Estimated by a model fitted to DFT

Formula  Space group  Case  Method  Remark  Result
quartz (SiO2)  P3221  interstitial H next to an empty Si lattice site  estimated HSE06  -  fixed-charge binding energy for v_Si(-2) + H_i(+1) → v_Si–H_i(-1) 4.68 eV
4H-SiC  -  interstitial Mg atom in charge state 0  estimated HSE06  -  migration enthalpy 1.98 eV
wurtzite AlN  -  La_Al-Si_Al complex  surrogate HSE06  shallow levels aren't counted  energy of the +1/0 transition above the valence band top 5.33 eV
rhombohedral LaAlO3  -  W_Al substitution paired with an extra, interstitial H atom  surrogate HSE06  -  reaction energy gain for W_Al(+2) + H_i(+1) → W_Al–H_i(+3) -0.16 eV
α-quartz GeO2  P3121  extra, interstitial sodium atom beside tin substituting for germanium  surrogate HSE06  shallow levels aren't counted  position of the +1/-1 level above the VBM 4.3 eV
alpha-SnO  P4/nmm  Ti on Sn's site next to interstitial vanadium (V, which isn't a vacancy)  estimated HSE  -  pairing energy for neutral defects (energy cost of separating the pair) 0.24 eV
m-HfO2  -  complex of B at a Hf site and a Na_Hf substitution  ML-predicted HSE06  -  equilibrium binding energy at the conduction band's bottom -0.47 eV
Rh  Fm-3m  vacancy-assisted Pd on Rh sites (with V_Rh), fcc  ML-predicted r2SCAN  -  migration barrier 1.8 eV
3C-GaP  -  Re on the Ga site next to substitutional Te on the P sublattice  ML-predicted HSE06  -  binding energy of the neutral pair 1.17 eV
wurtzite GaN  -  1NN complex of a vacancy on the Ga sublattice with In on the Ga sublattice  ML-HSE06  shallow levels aren't counted  ε(+1/0) − E_V 0.69 eV
wurtzite ZnO  -  complex of Hf occupying one Zn site and one Zr atom in place of a host Zn atom at nearest-neighbour separation  ML-estimated HSE06  shallow levels aren't counted  +3/+2 charge-state transition energy above the VBM 2.2 eV
ZnSe  -  Si_i with charge +4, zinc-blende  ML-r2SCAN  -  migration barrier 1.72 eV